# Machine-learning estimates for known or invented materials (not calculations)

tetragonal Cs₂YbF₄ [I4/mmm, no. 139] by ML-DFT (r2SCAN) → ρλ along the most favorable axis 113 ×10⁻¹⁶ Ω m²
tetragonal AgGa₂Al₂ [P4/mbm, no. 127] by ML-DFT (r2SCAN) → ρλ along the most favorable axis 8 ×10⁻¹⁶ Ω m²
orthorhombic Ca₃Pd₄Zn₄ [Immm, no. 71] by ML-DFT (r2SCAN) → ρλ along the most favorable axis 14 ×10⁻¹⁶ Ω m²
trigonal Sr₃Ga₃Cu₄Pd₂ [P3m1, no. 156] by ML-DFT (r2SCAN) → ρλ along the most favorable axis 11 ×10⁻¹⁶ Ω m²
monoclinic Ti₂Ge₄Ir₂Ru₄O₃ [Cm, no. 8] by ML-DFT (r2SCAN) → ρλ along the most favorable axis 17 ×10⁻¹⁶ Ω m²
monoclinic La₈Rh₃Co₂ [C2/m, no. 12] by ML-DFT (r2SCAN) → ρλ along the most favorable axis 24 ×10⁻¹⁶ Ω m²
monoclinic Ti₄Rh₂Pd₃ [C2/m, no. 12] by ML-DFT (r2SCAN) → ρλ along the most favorable axis 14 ×10⁻¹⁶ Ω m²
trigonal VTeSe [P3m1, no. 156] by ML-DFT (r2SCAN) → ρλ along the most favorable axis 27 ×10⁻¹⁶ Ω m²